Estimates for ideal, clean interfaces

ML-estimated r2SCAN+rVV10 predicts that Cr (100) covered by MoB (001) has an interfacial work of separation of 4.17 J m-2.
ML-estimated r2SCAN+rVV10 predicts that Cmmm Ta5B6(010) on Im-3m V(110) has an interfacial work of separation of 6.48 J m-2.
ML-estimated r2SCAN+rVV10 gives Pm-3m ZrIr3(110) on Pnma Ni2Ge(100) an interfacial work of separation of 4.53 J m-2.
ML-estimated r2SCAN+rVV10 predicts that Pm-3m TbHg(111) on Fm-3m Ar(111) (remark: this method failed a lab check: work of separation) has an interfacial work of separation of 0.25 J m-2.
ML-estimated r2SCAN+rVV10 predicts that P6222 NbGe2(10-10) on Pnma Cr3C(001) has an interfacial work of separation of 4.76 J m-2.
ML-estimated r2SCAN+rVV10 predicts that RbTbS2 (10-14) covered by YPd3 (110) (remark: this method failed a lab check: work of separation) has an interfacial work of separation of 1.49 J m-2.
ML-estimated r2SCAN+rVV10 gives Fm-3m ThSe(100) on R-3m RbSmS2(0001) (remark: this method failed a lab check: work of separation) an interfacial work of separation of 0.17 J m-2.
ML-estimated r2SCAN+rVV10 predicts that P63/mmc La(0001) on P4/mmm FeNi(101) has an interfacial work of separation of 2.89 J m-2.
ML-estimated r2SCAN+rVV10 predicts that Pd (110) covered by YMg (110) has an interfacial work of separation of 4.54 J m-2.
ML-estimated r2SCAN+rVV10 predicts that TbAs (100) covered by NdSe (100) has an interfacial work of separation of 1.57 J m-2.
ML-estimated r2SCAN+rVV10 predicts that WC (10-10) covered by NiTe2 (0001) has an interfacial work of separation of 1.03 J m-2.
ML-estimated r2SCAN+rVV10 gives ZnGa2O4 (110) covered by fcc Co (110) (remark: this method failed a lab check: work of separation) an interfacial work of separation of 1.7 J m-2.
ML-estimated r2SCAN+rVV10 predicts that LuNbO4 (010) covered by Si (111) has an interfacial work of separation of 1.2 J m-2.
ML-estimated r2SCAN+rVV10 predicts that P6322 Ni3N(0001) on P42/mnm SnO2(101) (remark: this method failed a lab check: work of separation) has an interfacial work of separation of 2.45 J m-2.
ML-estimated r2SCAN+rVV10 predicts that NbIr (101) covered by VB2 (10-11) has an interfacial work of separation of 4.25 J m-2.
ML-estimated r2SCAN+rVV10 predicts that LaSeF (0001) covered by IrGe (011) (remark: this method failed a lab check: work of separation) has an interfacial work of separation of 0.83 J m-2.
ML-estimated r2SCAN+rVV10 predicts that Fm-3m Ni(111) on P63/mmc Hf2S(10-10) has an interfacial work of separation of 3.24 J m-2.
ML-estimated r2SCAN+rVV10 predicts that β-W (100) covered by YB4 (001) has an interfacial work of separation of 5.28 J m-2.
ML-estimated r2SCAN+rVV10 predicts that Nb2AlC (0001) covered by NiSi (001) has an interfacial work of separation of 4.41 J m-2.
ML-estimated r2SCAN+rVV10 gives Ir (100) covered by Mo2C (101) an interfacial work of separation of 5.23 J m-2.
ML-estimated r2SCAN+rVV10 predicts that Bi(0001) on BaO-ended BaSnO3(001) (cubic perovskite structure) (remark: this method failed a lab check: a work of adhesion's change between two substrates) has an interfacial work of separation of 0.36 J m-2.
ML-estimated r2SCAN+rVV10 gives LaSF (001) covered by Cr (100) (remark: this method failed a lab check: work of separation) an interfacial work of separation of 1.44 J m-2.
ML-estimated r2SCAN+rVV10 gives R-3m PdCoO2(0001) on P63/mcm Y5Ge3(0001) an interfacial work of separation of 5.05 J m-2.
ML-estimated r2SCAN+rVV10 predicts that P-3m1 TiSe2(0001) on Pm-3m Ti3InN(111) has an interfacial work of separation of 1.88 J m-2.